monoclinic Au₄Ge₃ (P2/m)
functional: ML-r2SCAN meta-GGA
average volume per atom: 19.3 Å³ per atom

hexagonal ThZn₂ (P6/mmm)
functional: ML-r2SCAN meta-GGA
average volume per atom: 21.0 Å³ per atom

triclinic C₂H₆SbTi₉OS (P1̄)
functional: ML-r2SCAN+rVV10
average volume per atom: 10.9 Å³ per atom

monoclinic K₄UO₂(TiO₃)₃ (Cc)
functional: ML-r2SCAN meta-GGA
average volume per atom: 14.4 Å³ per atom

hexagonal Y₆FeAs₂ (P6̄2m)
functional: ML-r2SCAN+rVV10
average volume per atom: 24.9 Å³ per atom

Fe9Al7O24 (P1)
functional: ML-r2SCAN meta-GGA
average volume per atom: 9.97 Å³ per atom

Ba2AgIn10 (I4/mmm)
functional: ML-r2SCAN meta-GGA
average volume per atom: 28.6 Å³ per atom

Sc3Ru4As4 (Immm)
functional: ML-r2SCAN meta-GGA
average volume per atom: 16.3 Å³ per atom